Machine-learning estimates, not calculations

1. orthorhombic scandium monogermanide (111) covered by fcc copper(111): surrogate r2SCAN+rVV10 work of separation 2.42 J/m²
2. F-43m ZnS(100) on P63/mmc WS2(0001): surrogate r2SCAN+rVV10 work of separation 0.31 J/m²
3. perovskite calcium stannate (010) covered by cubic lithium chloride (100): surrogate r2SCAN+rVV10 work of separation 0.71 J/m²
4. thallium(0001) in contact with Nb-terminated Nb2AlC(0001) (211 MAX type): surrogate r2SCAN+rVV10 (remark: this method has passed no lab check, and failed one on pairs that react) work of separation 2.4 J/m²
5. Pnma Pt3Ge2(100) on Pnnm Pd2B(110): surrogate r2SCAN+rVV10 work of separation 2.81 J/m²
6. Pnma PdSi(011) on I4/mmm Sr2TiO4(001): surrogate r2SCAN+rVV10 (remark: this method failed a lab check: work of separation) work of separation 1.18 J/m²
7. tetragonal copper zinc germanium sulfide (001) covered by trigonal BaMg2As2(0001): surrogate r2SCAN+rVV10 work of separation 1.02 J/m²
8. rhombohedral RbErO2(0001) covered by monoclinic neodymium disulfide (100): surrogate r2SCAN+rVV10 work of separation 0.33 J/m²
9. orthorhombic K2PtS2(011) covered by trigonal Li2CeP2(0001): surrogate r2SCAN+rVV10 work of separation 0.46 J/m²
10. tetragonal lanthanum oxytelluride (102) covered by hexagonal niobium diboride (0001): surrogate r2SCAN+rVV10 (remark: this method failed a lab check: work of separation) work of separation 1.16 J/m²
11. Pm-3m ErMg(110) on Fm-3m VH2(110): surrogate r2SCAN+rVV10 work of separation 2.61 J/m²
12. I4/mmm SrO2(001) on Pbam Bi2Al4O9(001): surrogate r2SCAN+rVV10 work of separation 0.41 J/m²
13. fcc aluminum(111) covered by titanium disilicide (010) (Cmcm): surrogate r2SCAN+rVV10 work of separation 2.93 J/m²
14. CrB-type tantalum monoboride (001) covered by bcc niobium(110): surrogate r2SCAN+rVV10 work of separation 4.65 J/m²
15. Im-3m Mo(110) on P63/mmc Na3P(10-10): surrogate r2SCAN+rVV10 (remark: this method failed a lab check: work of separation) work of separation 1.63 J/m²
16. C15 MgCu2(111) covered by B2 VTc(110): surrogate r2SCAN+rVV10 work of separation 3.72 J/m²
17. Fm-3m InTe(100) on Cmce Ba5Sb4(201): surrogate r2SCAN+rVV10 (remark: this method failed a lab check: work of separation) work of separation 0.89 J/m²
18. Ru(0001) on HfSi(111) (FeB structure): surrogate r2SCAN+rVV10 (remark: this method has passed no lab check, and failed one on pairs that react) work of separation 4.32 J/m²
19. tetragonal niobium phosphide (101) covered by hexagonal Yb3Si5(10-11): surrogate r2SCAN+rVV10 work of separation 2.42 J/m²
20. rock-salt neodymium monotelluride (100) covered by cubic HoTl(111): surrogate r2SCAN+rVV10 work of separation 1.27 J/m²
21. tetragonal Ca2ZnN2(001) covered by orthorhombic Cu2SnTe3(010): surrogate r2SCAN+rVV10 (remark: this method failed a lab check: work of separation) work of separation 0.62 J/m²
22. Cmcm VB(010) on P63/mmc WSe2(0001): surrogate r2SCAN+rVV10 (remark: this method failed a lab check: work of separation) work of separation 1.89 J/m²
23. orthorhombic strontium pyroniobate (010) covered by cubic calcium oxide (100): surrogate r2SCAN+rVV10 work of separation 0.68 J/m²
24. Pm-3m TiTc(110) on Ia-3 Dy2O3(110): surrogate r2SCAN+rVV10 (remark: this method failed a lab check: work of separation) work of separation 1.96 J/m²